{"compound": "GaAs(110)–ScPt interface", "method": "ML-r2SCAN with HSE06 band edges", "remark": "this method failed a lab check", "n-type SBH [eV]": 0.5}